LaPdAgGe2 in I-4m2 was studied in ML-DFT (r2SCAN), where its transverse elastic wave velocity v_t equals 2.37 km/s. Within ML-DFT (r2SCAN), YAlO2S in P4mm is found to have a transverse elastic wave velocity v_t of 4.15 km/s.